Compound & Space group & System & Method & Result \\
\hline
orthorhombic SrYAl$_5$Cu$_3$As$_2$ & Cmmm, orthorhombic & - & ML-DFT (r2SCAN) & Debye temperature T$_D$ 406 K \\
Cu2Al2Te3Se & C2 & - & ML-r2SCAN+rVV10 and r2SCAN & abs(d$_h$) 0.2 pC/N \\
orthorhombic YPd$_5$In$_6$ intermetallic & Immm, orthorhombic & (001)-oriented surface & ML-DFT (r2SCAN) & isotropic surface stress f (tensile positive) 1.3 N/m \\
Pm8Zr14Si11B6 & P-62c & - & ML-DFT (r2SCAN) & lowest plasmon energy 16 eV \\
trigonal strontium vanadium oxide Sr$_5$V$_3$O$_{13}$ & P$\bar{3}$, trigonal & for T = 300 K & ML-r2SCAN+U & anharmonic phonon line width in % of frequency (heat-capacity-weighted average) 6.4 \\
orthorhombic Y$_3$In$_3$SiGeRu & P222$_1$, orthorhombic & - & ML-DFT (r2SCAN) & electronic density of states at the Fermi level N(E$_F$) 0.35 per eV per atom \\
monoclinic Al$_2$Be$_2$GeO$_7$ & P2$_1$/c, monoclinic & for T = 300 K & ML-DFT (r2SCAN) & phonon frequency below which 50% of the heat is carried 99 1/cm \\
Y6AuTe2 & Pnma & - & ML-r2SCAN+rVV10 & ε$_1$ at 633 nm -1 \\